Approximate values from a learned model for materials that may not exist.

Compound	Space group	Case	Method	Remark	Result
Nb3Re/a-SiO2	-	-	ML-r2SCAN	a learned potential made the glass; this method failed a lab check	effective work function 3.90 eV
monolayer ZrNCl on In(001)	-	-	ML-r2SCAN+rVV10	-	unrelaxed work of separation 0.29 J/m²
C3H12BN	P2_1/c, No. 14	-	ML-r2SCAN+rVV10	-	mean electron mass 1.40 electron masses
Mg2Au3Al	P63/mmc	-	ML-r2SCAN	-	shear modulus 42.2 GPa
SnAl4	P-1, No. 2	-	ML-r2SCAN	-	energy of formation 0.12 eV per atom
stack with a mixed oxide of niobium (50%) and lanthanum (50%) between amorphous SiO2 and amorphous HfO2	-	-	ML-r2SCAN	a learned potential made the glass; this method failed a lab check; the HfO2 is largely crystalline	threshold shift -0.374 V
BaSrY2O4	P4mm	-	ML-r2SCAN	-	energy of formation -3.06 eV per atom
PtW/a-HfO2	-	-	ML-r2SCAN	a learned potential made the glass	unrelaxed work of separation 2.36 J/m²
YAl3	Pmmn	(100) surface	ML-r2SCAN	-	surface energy 1.23 J/m²
ruthenium(11-20) contact to monolayer zirconium nitride chloride	-	-	ML-r2SCAN+rVV10 with HSE06 band edges	this method failed a lab check	electron barrier 0.00 eV
NaRb2AsSe4	I-42m, No. 121	(110) facet	ML-r2SCAN	-	adsorption energy of H2O by r2SCAN -0.65 eV
nickel(100) contact to monolayer molybdenum diselenide	-	-	ML-r2SCAN+rVV10	-	unrelaxed work of separation 1.44 J/m²
ordered Cs0.25Rb1.75FeF5	P6_3/m, No. 176	-	ML-r2SCAN+U	-	mean electron mass 48 electron masses
Ta3ScC3	R3m, No. 160	(0001) facet	ML-r2SCAN	-	surface energy 2.55 J/m²
MoSnHfO6	P4_2nm, No. 102	-	ML-PBEsol+U	without LO-TO splitting	top optical phonon 777 cm⁻¹
Si0.47Mg0.31Ba0.22Ox glass	-	-	ML-r2SCAN+rVV10	a learned potential made the glass	Young's modulus 69 GPa
AlBeAsPo	R3m, No. 160	at T = 300 K	ML-r2SCAN+rVV10	-	isotopically pure lattice thermal conductivity 51 W/(m K)
orthorhombic TeF6	-	-	ML-r2SCAN	-	electronic permittivity by r2SCAN 1.99
TaYO4	C2/c, No. 15	Sr_Y	ML-HSE06	further charges may be stable	transition level above valence band (0/-1) 0.53 eV
dizirconium silicide deposited on H-terminated diamond(001)	-	-	ML-r2SCAN with HSE06 band edges	this method failed a lab check	electron barrier 4.40 eV
CeSeS	Immm, No. 71	-	ML-r2SCAN	-	resistivity at 300 K 72 μΩ cm
MgZnCl4	I41cd	(100) surface	ML-r2SCAN+D4	-	surface energy 0.25 J/m²
In2ZnRbKO5	I-4, No. 82	-	ML-r2SCAN	-	shear modulus 21.5 GPa
interface of InAlAs (In fraction 0.0625) with indium phosphide, coherently strained to (001)-oriented GaAs	-	-	ML-HSE06 + SOC	this method failed a lab check	hole barrier from the first layer into the second -0.17 eV
PO2	Pnma	(101) surface	an ML model of the study of adsorption in HSE06 (starting from r2SCAN's structures)	-	adsorption energy of OH by HSE06 1.35 eV
PtMo2	Fd-3m	-	ML-r2SCAN	-	shear modulus 103 GPa
Ni3Sn4 deposited on H-terminated diamond(001)	-	-	ML-r2SCAN with HSE06 band edges	this method failed a lab check	electron barrier 4.91 eV
CuTiS2	R3m	(11-20) surface	ML-r2SCAN	-	work function 4.75 eV
bilayer of Zn3Ga2S6	-	-	ML-r2SCAN+rVV10	this method failed a lab check	work of separation 0.399 J/m²
interface of InAlAs (In fraction 0.875) with In0.375Al0.625As0.6875Sb0.3125, coherently strained to (110)-oriented InAs	-	-	ML-HSE06 + SOC	this method failed a lab check	hole barrier from the first layer into the second -0.14 eV
La3PS6	Cmc2_1, No. 36	La_i	ML-DD-RSH-CAM	further charges may be stable	transition level above valence band (0/-1) 2.64 eV
Al0.61La0.15Si0.12Hf0.12Ox glass	-	-	ML-r2SCAN+rVV10	a learned potential made the glass	formation energy -3.35 eV/atom